Y-Ag-Bi compound Y5Ag2Bi (I4/mcm, #140)
functional: ML-r2SCAN
ωp: 1.95 eV